# Output of a DFT surrogate (not calculations)

Crystal  Symmetry  Case  Functional  Ionization energy [eV]
orthorhombic yttrium oxyfluoride (001) surface  Pnma  from the bulk band edges  ML-HSE06  7.8
orthorhombic ordered BeAs0.5P0.5 (001) surface  P2_12_12_1  from the bulk band edges  ML-r2SCAN+rVV10  5.1
orthorhombic bismuth(III) sulfide (001) surface  Pnma  from the bulk band edges  ML-HSE06  6.2
monoclinic Cd3PI3 (011) surface  Pm  from the bulk band edges  ML-HSE06  6.2
tetragonal ordered Be15Zn1.5Cd1.5MoS19 (110) surface  P422  from the bulk band edges  ML-HSE06  5.1
CdSnO3  C2/m  (20-1) surface, from the bulk band edges  ML-r2SCAN  7.0
orthorhombic Co(OH)Cl (101) surface  Pnma  from the bulk band edges  ML-r2SCAN+U+rVV10  7.1
orthorhombic Sr2CuF6 (311) surface  Cmce  from the bulk band edges  ML-HSE06  8.6
Ga2Ge2S7  Imm2  (001) surface, from the bulk band edges  ML-r2SCAN+rVV10  6.3
Y4Ti3O12  P1  (11-1) surface, from the bulk band edges  ML-r2SCAN  6.5
monoclinic ordered Mg0.2Hg0.4Cd0.4Te (010) surface  Cm  from the bulk band edges  ML-HSE06  5.6
hexagonal NaZnSnSb (11-20) surface  P6_1  from the bulk band edges  ML-HSE06  3.8